Machine-learning estimates, not calculations

formula	functional	W<sub>sep</sub> [J m⁻²]
Pmmn Cu3Al(001) on P4/mmm BaNb7O9(001)	ML-r²SCAN+rVV10	1.39
Pnma SrGd2O4(001) on Fm-3m KBr(100)	ML-r²SCAN+rVV10	0.42
Ca<sub>2</sub>Si(100) covered by ZnGeO<sub>3</sub>(0001)	ML-r²SCAN+rVV10	2.41
I-42d SiO2(110) on P4/mmm K2PdCl4(001)	ML-r²SCAN+rVV10	0.51